lanthanum magnesium telluride La2MgTe4 (Pnma, orthorhombic) by ML-HSE06 hybrid DFT → estimated band gap 2.13 eV
Cd5OS4 (I-4) by ML-HSE06 hybrid DFT → estimated band gap 1.69 eV